Estimated by a model fitted to DFT

[estimated r2SCAN+rVV10] hexagonal YCu5(0001)/cubic ScS(100) junction: work of separation = 1.45 J/m2
[estimated r2SCAN+rVV10] Pd(001) on top of KMgF3(110) (remark: this method failed a lab check: a work of adhesion's change between two substrates): work of separation = 0.59 J/m2
[estimated r2SCAN+rVV10] hexagonal Mg(10-10)/monoclinic ScTaO4(110) junction (remark: this method failed a lab check: work of separation): work of separation = 1.05 J/m2
[estimated r2SCAN+rVV10] P63/mmc Mg(0001) on Fd-3m Bi2Ru2O7(111): work of separation = 3.44 J/m2